These calculated values have been blurred a little, so none is exact

According to approximate HSE06, the 1NN complex of an interstitial O atom with C substituting for Si in silicon has a binding energy of the 0 complex of 0.95 eV.
According to approximate HSE06, the F interstitial as a nearest neighbour of the F-on-O substitution in α-quartz SiO2 in P3221 (remark: F_i can rearrange into a lower defect) has a binding energy when E_F lies at mid-gap of 2.9 eV.
According to approximate HSE06, the P_C substitutional defect adjacent to an extra N atom between lattice sites in 4H-SiC in P63mc (remark: N_i can rearrange into a lower defect) has a neutral-state association energy of 1.51 eV.
According to approximate HSE06, a complex of one C atom in place of a host O atom and a single Ti atom replacing Al at nearest-neighbour separation in alpha-Al2O3 has a binding energy (positive if they attract) (C_O(-2) + Ti_Al(0) → C_O–Ti_Al(-2)) of 0.73 eV.
At the approximate HSE06 level, C on N's site next to a vacancy of N in β-Si3N4 shows a binding energy (positive if they attract) (C_N(-1) + v_N(+1) → C_N–v_N(0)) of 1.16 eV.
According to approximate HSE06, W occupying one Mo site directly beside one N atom in place of a host S atom in 2H-MoS2 in P63/mmc has a binding energy (positive if they attract) (between neutral defects) of -0.38 eV.
At the approximate HSE06 level, a nearest-neighbor pair of a C_O substitution and C replacing an O atom in β-Ga2O3 (remark: C_O–C_O(+4) may not be converged; the host may rearrange around C_O–C_O(+4)) shows a defect-pair binding energy for C_O(0) + C_O(+4) → C_O–C_O(+4) of 2.11 eV.
According to approximate HSE06, the nearest-neighbour pair of an extra H atom between lattice sites and the H_i defect in litharge-type SnO has a complex binding energy for total charge 0 of 0.89 eV.
At the approximate HSE06 level, the first-neighbour pair formed by one Si atom in place of a host La atom and a vacant O site in hexagonal La2O3 in P-3m1 shows a defect-pair binding energy for Si_La(-1) + v_O(0) → Si_La–v_O(-1) of 0.07 eV.
At the approximate HSE06 level, silicon replacing a gallium atom next to a missing arsenic atom in zinc-blende GaAs (remark: Si_Ga–v_As can rearrange into a lower defect; v_As can rearrange into a lower defect) shows a reaction energy gain for Si_Ga(+1) + v_As(+1) → Si_Ga–v_As(+2) of 0.14 eV.
According to approximate HSE06, Sc occupying one Al site adjacent to a vacancy left by a missing N atom in wurtzite AlN has a binding energy (attraction positive) for Sc_Al(0) + v_N(+3) → Sc_Al–v_N(+3) of -0.04 eV.
At the approximate HSE06 level, S on O's site next to Ta on Hf's site in monoclinic HfO2 (remark: a level of S_O–Ta_Hf may be missing) shows an association energy for S_O(+2) + Ta_Hf(+1) → S_O–Ta_Hf(+3) of -0.31 eV.
At the approximate HSE06 level, a vacancy of S next to a vacancy of S in bulk 2H-WS2 shows an energy lowering upon pairing, v_S(0) + v_S(0) → v_S–v_S(0) of 0.32 eV.
According to approximate HSE06, the nearest-neighbour pair of the In monovacancy and N substituting for P in zinc-blende InP (remark: N_P–v_In(+3) can rearrange into a lower defect; the host may rearrange around N_P–v_In(+3); N_P–v_In can rearrange into a lower defect; v_In(0) can rearrange into a lower defect; the host may rearrange around v_In(0); v_In can rearrange into a lower defect) has an energy released by the reaction N_P(0) + v_In(0) + 3 h⁺ → N_P–v_In(+3) of 2.14 eV.
At the approximate HSE06 level, the N_O-W_Hf pair in Hf0.5Zr0.5O2 in hafnia's polar orthorhombic form, with Hf and Zr in alternate (001) planes (remark: a level of N_O–W_Hf may be missing) shows an energy released by the reaction N_O(-1) + W_Hf(0) → N_O–W_Hf(-1) of 0.46 eV.
According to approximate HSE06, the F_O-V_O pair in bixbyite Sc2O3 has a complex binding energy for total charge +3 of -0.37 eV.
At the approximate HSE06 level, Zn on Ga's site next to a vacancy of Ga in crystalline InGaZnO4, with Ga and Zn ordered in rows (remark: the host may rearrange around Zn_Ga–v_Ga(0); the host may rearrange around v_Ga(0); v_Ga can rearrange into a lower defect) shows a binding energy for Zn_Ga(0) + v_Ga(0) → Zn_Ga–v_Ga(0) of 1.12 eV.
According to approximate HSE06, the N_O-H_i complex in rock-salt MgO has a complex binding energy for total charge 0 of 2.82 eV.
According to approximate HSE06, a Si_Zr substitution beside a Sc_Zr substitution in baddeleyite (ZrO2) has a pair binding energy for a Fermi level at mid-gap of 0.49 eV.
According to approximate HSE06, a complex of N at an O site and a H_i interstitial in bixbyite In2O3 has a binding energy (positive if they attract) (N_O(+2) + H_i(+1) → N_O–H_i(+3)) of -0.73 eV.
According to approximate HSE06, an empty La lattice site paired with the N_O substitutional defect at nearest-neighbour distance in rhombohedral LaAlO3 in R-3c has a binding energy of the pair in charge state -4 of -0.52 eV.
According to approximate HSE06, Al on Zn's site next to interstitial H in zinc-blende ZnS has a binding energy (positive if they attract) (Al_Zn(+1) + H_i(-1) → Al_Zn–H_i(0)) of 1.35 eV.